# Properties predicted by machine learning for real and hypothetical materials

tetragonal CsK2TaO4(110) [I-42m, no. 121], from the bulk band edges; ML-HSE06; ionisation energy 5.29 eV
CaCd2Sb2 [Pnma], (011) surface; ML-r²SCAN; surface energy 0.44 J/m^2
Mg7Sn4IrPd2Pt [I4/mmm]; ML-r²SCAN; formation enthalpy -0.50 eV per atom
hexagonal NbNi6Al(10-10) [P6_3/mmc, no. 194]; an ML model of the study of adsorption in HSE06+D4 (starting from r2SCAN's structures); CO adsorption energy (HSE06+D4) -2.26 eV
Ir(111) on SrVO3(110) (cubic perovskite structure); ML-r2SCAN+rVV10 (remark: this method failed a lab check); work of separation 1.28 J/m^2
orthorhombic NbI2F2 [Immm, no. 71]; ML-r2SCAN+rVV10; average electron effective mass 2.9 m0
monoclinic KMgTiBr6 [Cc, no. 9]; ML-r2SCAN+U+rVV10; mh* 11.1 m0
Nb3Au (100) (Pm-3n) on AlGaN2 (010) (Pmc2_1) [wurtzite (10-10)]; ML-r2SCAN+rVV10 with HSE06 band edges (remark: this method failed a lab check); electron Schottky barrier 1.74 eV